Machine-learning estimates, not calculations

silicon, first-neighbour pair formed by a single Ta atom replacing Si and Se occupying one Si site; ML-HSE06 (remark: shallow levels aren't counted); +2/+1 level below the conduction band minimum: 1.01 eV
cubic Y2O3 (Ia-3), 1NN complex of one Zn atom in place of a host Y atom with a vacancy on the Y sublattice; ML-predicted HSE06 (remark: shallow levels aren't counted); -1/-2 thermodynamic level (from VBM): 2.18 eV
rutile GeO2 (P42/mnm), Zr on Ge's site next to interstitial Cl; ML-HSE06; binding energy with the Fermi level at the valence band's top: 0.46 eV
anatase TiO2 (I41/amd), Cl_O substitutional defect in the first coordination shell of F at a site normally held by O; surrogate HSE06 (remark: shallow levels aren't counted); +8/+4 charge-state transition energy above the VBM: 0.68 eV
α-quartz SiO2, nearest-neighbour pair of Cr at an interstitial site and substitutional B on the Si site; estimated HSE06; binding energy at E_F = the valence band's top: 1.61 eV
wurtzite AlN, nearest-neighbour pair of one O atom in place of a host N atom and Y at a site normally held by Al; surrogate HSE06 (remark: shallow levels aren't counted); transition level below conduction band (+1/0): 0.67 eV
2H-WS2 (P63/mmc), substitutional C on the W sublattice next to K replacing a W atom; surrogate HSE06 (remark: shallow levels aren't counted); location of ε(+1/0) above the valence band edge: 0.06 eV
HfZrO4 (Pc), substitutional lutetium on the zirconium sublattice paired with a hydrogen interstitial, an ordered alloy; surrogate HSE06 (remark: shallow levels aren't counted); +1/0 level relative to the VBM: 0.46 eV
wurtzite GaN, complex of the N monovacancy and I substituting for N at nearest-neighbour separation; ML-HSE06; neutral-state association energy: 1.67 eV
baddeleyite-type HfO2, Mo occupying one Hf site in the first coordination shell of the H interstitial; estimated HSE06; stabilization energy of the pair in Mo_Hf(+1) + H_i(+1) → Mo_Hf–H_i(+2): -0.19 eV
wurtzite ZnO (P63mc), Cd in place of one Zn atom paired with a Cd_Zn substitution; ML-estimated HSE06 (remark: shallow levels aren't counted); +1/0 transition level relative to the CBM (downward): 2.11 eV
4H-SiC, interstitial Cr as a nearest neighbour of substitutional Be on the Si site; surrogate HSE06 (remark: shallow levels aren't counted); 0/-1 level relative to the VBM: 2.14 eV
zinc-blende ZnTe, substitutional Ti on the Zn site with an interstitial Mn atom as its nearest neighbour; ML-estimated HSE06; binding energy in the neutral charge state: 0.44 eV
MoS2 (P63/mmc), interstitial H diffusion, bulk 2H, charge +1; estimated r2SCAN; long-range migration barrier: 0.54 eV
zinc-blende InP, F_P substitutional defect and the Li_i defect on neighbouring sites; estimated HSE06 (remark: shallow levels aren't counted); depth of the +3/+1 level below the CBM: 0.86 eV
tetragonal ZrO2, interstitial Pd atom [+2]; estimated r2SCAN; migration barrier: 2.16 eV